Estimates from a network trained on simulations for known or invented materials (not calculations).

With ML-r2SCAN+rVV10, we obtain for triclinic B8H7AgIN3 in P-1 a formation energy from the elements of -0.28 eV atom⁻¹.

With ML-r2SCAN+rVV10, we obtain for LiRhZnGe in F-43m a formation energy from the elements of -0.43 eV atom⁻¹.

Calculations on orthorhombic MgBa2Se3 in Imm2 with ML-DFT-r2SCAN yield a formation energy from the elements of -2.03 eV atom⁻¹.

Calculations on Li2Pb2O5 in Pna21 with ML-r2SCAN+rVV10 yield a formation energy from the elements of -1.43 eV atom⁻¹.

Calculations on Al2VS4 in C2/m with ML-r2SCANh yield a formation energy from the elements of -1.31 eV atom⁻¹.

Calculations on cubic Re7Ir in Fm-3m with ML-DFT-r2SCAN yield a formation energy from the elements of 0.00 eV atom⁻¹.

Calculations on Cs4U3BeS10 in P21/c with ML-r2SCAN+rVV10 yield a formation energy from the elements of -1.64 eV atom⁻¹.

With ML-DFT-r2SCAN, we obtain for hexagonal Mg6Zr3Al13V12Zn2 in P-6m2 a formation energy from the elements of -0.23 eV atom⁻¹.

Calculations on Mg2CrO5 in Pna21 with ML-DFT-r2SCAN yield a formation energy from the elements of -2.38 eV atom⁻¹.

Calculations on orthorhombic MgAu8Al2 in Immm with ML-DFT-r2SCAN yield a formation energy from the elements of -0.29 eV atom⁻¹.

With ML-DFT-r2SCAN, we obtain for K3Ac(VO4)2 in P21/m a formation energy from the elements of -2.81 eV atom⁻¹.

With ML-DFT-r2SCAN, we obtain for hexagonal Y2Sc14CuSi7Ir22 in P6_3/mmc a formation energy from the elements of -1.09 eV atom⁻¹.